Estimates, from a fitted model

# ML-estimated c-axis lattice constant [ångströms]; ML-estimated shear modulus G [GPa]
tetragonal HMnO4 (I4_1/a, #88) = 9.45 11
tetragonal EuFeAs2Ru (I4/mmm, #139) = 11.43 41